Surrogate-model predictions

Within estimated HSE06, a complex of Mg in place of one Hf atom and substitutional Zn on the Zr sublattice in HfZrO4 (Pc) (an ordered alloy) is found to have a Fermi-level-dependent binding energy at the host's own trapped hole's level of 0.94 eV. Within estimated HSE06, the K_Al-Mn_Al complex in wurtzite AlN (P63mc) is found to have a binding energy of the pair in charge state 0 of 1.29 eV. A complex of a Sc atom occupying an Al site and a Cl_i interstitial in α-Al2O3 was studied in ML-estimated HSE06, where its reaction energy gain for Sc_Al(-2) + Cl_i(-1) → Sc_Al–Cl_i(-3) equals 0.58 eV. Within ML-HSE06, Sr on Hf's site next to interstitial Cr in monoclinic HfO2 (remark: shallow levels aren't counted) is found to have a thermodynamic +3/+2 level above the valence band of 0.22 eV. Within ML-HSE06, Cd on Ga's site next to Sn on Ga's site in zinc-blende GaSb (F-43m) is found to have a fixed-charge binding energy for Cd_Ga(-1) + Sn_Ga(+1) → Cd_Ga–Sn_Ga(0) of 0.2 eV. Substitutional Na on the Ga site and Ca substituting for Ga on neighbouring sites in wurtzite GaN (P63mc) was studied in ML-estimated HSE06 (remark: shallow levels aren't counted), where its transition level below conduction band (0/-1) equals 2.2 eV. Mg at a La site next to an extra, interstitial Mn atom in A-type La2O3 was studied in estimated HSE06, where its binding energy (positive if they attract) (Mg_La(-1) + Mn_i(+1) → Mg_La–Mn_i(0)) equals 0.85 eV. Substitutional Cl on the Si site directly beside Au occupying one Si site in silicon was studied in estimated HSE06, where its charge-neutral pair binding energy equals 2.66 eV. The nearest-neighbour configuration of one Ti atom in place of a host In atom and Li substituting for In in CuAu-type InGaAs2 (an ordered alloy) was studied in surrogate HSE06, where its pair binding energy at total charge -1 equals 0.56 eV. Within ML-estimated HSE06, the Si-on-Ge substitution and one Li atom in place of a host Ge atom on neighbouring sites in tetragonal GeO2 (remark: shallow levels aren't counted) is found to have a thermodynamic charge transition level (+1/0) from the valence band of 0.54 eV. Within surrogate HSE06, a nearest-neighbor pair of interstitial hydrogen and phosphorus in place of one silicon atom in α-quartz SiO2 is found to have a stabilization energy of the pair in P_Si(+1) + H_i(-1) → P_Si–H_i(0) of 2.45 eV. Within ML-predicted HSE06, S on C's site next to Zn on C's site in β-SiC (remark: shallow levels aren't counted) is found to have a ε(+1/0) − E_V of 0.87 eV. The nearest-neighbour configuration of Ta substituting for Ga and substitutional Mo on the Ga site in β-Ga2O3 was studied in ML-estimated HSE06 (remark: shallow levels aren't counted), where its transition level above valence band (+3/+2) equals 2.4 eV. Ge on C's site next to interstitial F in diamond was studied in ML-predicted HSE06, where its binding energy for Ge_C(0) + F_i(-1) + h⁺ → Ge_C–F_i(0) equals 0.41 eV. Within ML-estimated HSE06, Na on the Mo site next to Na substituting for Mo in bulk 2H-MoS2 (remark: shallow levels aren't counted) is found to have a CBM-referenced depth of ε(-1/-2) of 1.14 eV. Ag migration by the vacancy mechanism in TiN (Fm-3m) (rock-salt, on N's site, paired with a vacancy of N) was studied in surrogate r2SCAN, where its migration barrier equals 3.52 eV. The As_Ga-Hf_Ga pair in zinc-blende GaAs was studied in estimated HSE06, where its complex binding energy, As_Ga(+1) + Hf_Ga(+1) → As_Ga–Hf_Ga(+2) equals -0.2 eV. Within surrogate HSE06, the V_O defect immediately neighbouring C substituting for O in wurtzite BeO (remark: shallow levels aren't counted) is found to have a 0/-2 thermodynamic level (from VBM) of 5.69 eV. The nearest-neighbour pair of the Mn-on-Ti substitution and a single Be interstitial in anatase TiO2 was studied in estimated HSE06 (remark: shallow levels aren't counted), where its position of the +3/+2 level above the VBM equals 1.15 eV. Si on interstitial sites [0] in InGaZnO4 (P2/m) (ordered crystalline) was studied in estimated r2SCAN, where its migration barrier equals 0.84 eV. Within estimated HSE06, the Cl_P substitutional defect adjacent to the Hf_In substitutional defect in zinc-blende InP is found to have a binding energy (Fermi level at the valence band's top) of -0.71 eV. The first-neighbour pair formed by Ta occupying one Zn site and one Lu atom in place of a host Zn atom in wurtzite ZnO was studied in estimated HSE06, where its binding energy for all-neutral constituents equals -0.3 eV. The Zr-on-In substitution immediately neighbouring a single Na atom replacing In in bixbyite In2O3 was studied in ML-predicted HSE06, where its binding energy of the +2 complex equals 0 eV. Mg occupying one Zr site next to interstitial Co in m-ZrO2 was studied in ML-estimated HSE06, where its binding energy (positive if they attract) (between neutral defects) equals 5.53 eV. Al at a site normally held by Ca adjacent to Cd at a site normally held by Ca in fluorite CaF2 was studied in surrogate HSE06 (remark: shallow levels aren't counted), where its +3/+2 transition level relative to the CBM (downward) equals 9.24 eV. Mg on Si's site next to interstitial Ni in SiGe, ordered as zinc blende (the real alloy is random) was studied in ML-estimated HSE06, where its complex binding energy for total charge -1 equals 0.76 eV. F on the S site next to Nb at a W site in tungstenite (WS2) (P63/mmc) was studied in ML-predicted HSE06, where its binding energy in the neutral charge state equals 1.61 eV. Within ML-predicted HSE06, C migration by the interstitial mechanism in SnO (P4/nmm) (tetragonal, charge +2) is found to have a kinetic barrier to long-range diffusion of 1.16 eV. Within surrogate HSE06, P on interstitial sites, q = -1 in tetragonal SrTiO3 is found to have a migration energy of 1.25 eV. Se substituting for N with Ta on the B sublattice as its nearest neighbour in BN (F-43m) was studied in ML-HSE06 (remark: shallow levels aren't counted), where its transition level below conduction band (0/-1) equals 0.41 eV.